Formula	Space group	Theory	Shear elastic modulus [GPa]
CaSc2MgAu4	R-3m	ML-r²SCAN	28.2